| Compound | Symmetry | Case | Theory | Remark | Result |
|---|---|---|---|---|---|
| MgS0.5Se0.4375Te0.0625/Al0.5625Ga0.4375As on GaAs(001) | - | - | ML-HSE06 with spin–orbit coupling | this method failed a lab check | valence-band offset (first layer minus the second layer) -1.37 eV |
| CrOs₂Ni₂ | R3̄m, no. 166 | - | ML-r2SCAN meta-GGA | - | bulk elastic modulus 268 GPa |
| In₆SnBi₂ | Pmna, no. 53 | (001) facet | ML-r²SCAN+rVV10 | - | specific surface energy 0.48 J/m2 |
| CuGa₂AsSe₂ | I4̄m2, no. 119 | Se-on-As antisite | ML-r²SCAN with HSE06 band edges | further charges may be stable | (+/0) thermodynamic transition level above the valence band edge 0.87 eV |
| AuScSe₂ | Cmc2₁, no. 36 | - | ML-r²SCAN, quasi-harmonic to first order | - | αV/3 at 300 K (r2SCAN) 11.9 ppm/°C |
| K2LiP | Cmcm | (111) surface | ML-r²SCAN+rVV10 | - | specific surface energy 0.37 J/m2 |
| Cd₀.₁₂₅Mg₀.₈₇₅S/Hg₀.₂₅Zn₀.₇₅S heterojunction grown on GaAs(001) | - | - | ML-HSE06 with spin–orbit coupling | this method failed a lab check | valence-band offset (first layer minus the second layer) -1.07 eV |
| LaZn₃As₃ | R3̄, no. 148 | (0001) facet | an ML model of the study of adsorption in HSE06 (starting from r²SCAN's structures) | - | DFT-HSE06 adsorption energy of atomic hydrogen 0.93 eV |